Crystal, Symmetry, System, Theory, Result
Co2GaRh3S8, R-3m, "(01-12) facet, from the bulk band edges", ML-HSE06, ionisation energy 6.12 eV
Mn7NiRu7Sn, P-3m1, -, ML-r²SCAN, G-modulus 107 GPa
In3Li3P6Se16Zn, R3c, temperature: 300, ML-r²SCAN, mean κ_lat at 300 K with no phonon–isotope scattering (r2SCAN phonon BTE) 0.63 W/(m·K)
ordered Ba0.8Ca0.2F2, I4/m, "(310) facet, from the bulk band edges", ML-r²SCAN, ionisation energy 7.53 eV